Machine-learning estimates, not calculations

[ML-HSE06] cubic BN, Y on B's site next to interstitial Cl (remark: shallow levels aren't counted): energy of the 0/-1 transition above the valence band top = 4.08 eV
[surrogate hybrid DFT (HSE06)] wurtzite AlN, vanadium at an interstitial site paired with an O substitutional on N (remark: shallow levels aren't counted): transition level above valence band (+3/+2) = 1.95 eV
[surrogate HSE06 hybrid DFT] tetragonal SrTiO3 [I4/mcm], Be on Sr's site next to interstitial vanadium (V, which isn't a vacancy) (remark: shallow levels aren't counted): (+4/+3) transition level above the valence band = 0.34 eV
[ML-estimated r2SCAN] NiSi [Pnma], Co migration by the vacancy mechanism, orthorhombic, on Si's site, paired with a vacancy of Si: migration barrier = 1.77 eV
[ML-predicted HSE06] beta-Ga2O3 [C2/m], Br on the O sublattice paired with the V_O defect at nearest-neighbour distance: neutral complex dissociation energy = 0.3 eV
[estimated HSE06] 3C-SiC [F-43m], 1NN complex of Ge at a site normally held by Si with Ge occupying one C site (remark: shallow levels aren't counted): position of the +1/0 level above the VBM = 0.33 eV
[ML-HSE06] hafnon, HfSiO4, antimony replacing a hafnium atom beside aluminum replacing a silicon atom (remark: shallow levels aren't counted): -2/-3 charge-state transition energy above the VBM = 6.88 eV
[ML-estimated HSE06] Cu2O [Pn-3m], nearest-neighbor pair of Mg replacing a Cu atom and an As atom occupying an O site (remark: shallow levels aren't counted): ε(+1/0) above the valence band maximum = 0.24 eV